{"compound": "Sb(0001)/Ti-terminated Ti₃AlC₂(0001)", "method": "ML-r2SCAN+rVV10", "remark": "this method failed a lab check", "work of separation [J/m²]": 2.13}
{"compound": "In(101)/CaTiO₃(001)", "method": "ML-r2SCAN+rVV10", "remark": "this method failed a lab check", "work of separation [J/m²]": 0.60}
{"compound": "Ni(001)/Ta₂O₅(111)", "method": "ML-r2SCAN+rVV10", "remark": "this method failed a lab check", "work of separation [J/m²]": 1.49}
{"compound": "Re(0001)/C54-structured TiSi₂(001)", "method": "ML-r2SCAN+rVV10", "remark": "this method failed a lab check", "work of separation [J/m²]": 4.65}
{"compound": "Rh(001)/β-gallia-structured Ga₂O₃(100)", "method": "ML-r2SCAN+rVV10", "remark": "this method failed a lab check", "work of separation [J/m²]": 1.19}
{"compound": "Nb(110)/SnO₂(100)", "method": "ML-r2SCAN+rVV10", "remark": "this method failed a lab check", "work of separation [J/m²]": 4.34}
{"compound": "Sb(0001)/Al-terminated Ti₂AlN(0001)", "method": "ML-r2SCAN+rVV10", "remark": "this method failed a lab check", "work of separation [J/m²]": 0.83}
{"compound": "Sr(001)/Ta-terminated TaB₂(0001)", "method": "ML-r2SCAN+rVV10", "remark": "this method failed a lab check", "work of separation [J/m²]": 1.93}
{"compound": "Co(0001)/ScPO₄(100)", "method": "ML-r2SCAN+rVV10", "remark": "this method failed a lab check", "work of separation [J/m²]": 0.78}
{"compound": "Zr(0001)/Ta₃N₅(011)", "method": "ML-r2SCAN+rVV10", "remark": "this method failed a lab check", "work of separation [J/m²]": 3.29}
{"compound": "Co(0001)/anatase-structured TiO₂(101)", "method": "ML-r2SCAN+rVV10", "remark": "this method failed a lab check", "work of separation [J/m²]": 1.11}
{"compound": "Fe(110)/SnO₂(101)", "method": "ML-r2SCAN+rVV10", "remark": "this method failed a lab check", "work of separation [J/m²]": 2.95}
{"compound": "Rh(111) on Ti-ended Ti3SiC2(0001) (312 MAX structure)", "method": "ML-r2SCAN+rVV10", "remark": "this method failed a lab check", "work of separation [J/m²]": 6.13}
{"compound": "Au(111)/N-terminated Ti₃AlN(001)", "method": "ML-r2SCAN+rVV10", "remark": "this method failed a lab check", "work of separation [J/m²]": 2.62}
{"compound": "Co(0001) on Ta2Si(101) (CuAl2 structure)", "method": "ML-r2SCAN+rVV10", "remark": "this method failed a lab check", "work of separation [J/m²]": 4.47}
{"compound": "Rh(111)/ZrSi₂(001)", "method": "ML-r2SCAN+rVV10", "remark": "this method failed a lab check", "work of separation [J/m²]": 4.81}